These calculated values have been blurred a little, so none is exact

When a cobalt–gallium defect pair (Co_i–Ga_Si) in Si is calculated with approximate HSE06, the binding energy (positive if they attract) (Fermi level at the valence band's top) is 0.34 eV.